These calculated values have been blurred a little, so none is exact

Within approximate HSE06, a nearest-neighbor pair of Si substituting for Hf and N substituting for O in polar orthorhombic HfO2 (Pca21) is found to have an energy released by the reaction N_O(+1) + Si_Hf(0) → N_O–Si_Hf(+1) of 1.65 eV.